Neural-network predictions (not simulated directly)

glassy Si0.56B0.44O1.317N0.309
functional: ML-DFT (r2SCAN)
remark: a learned potential made the glass
static relative permittivity: 4.15

glassy Mg0.6Y0.4O0.144N0.704
functional: ML-DFT (r2SCAN)
remark: a learned potential made the glass
static relative permittivity: 16.9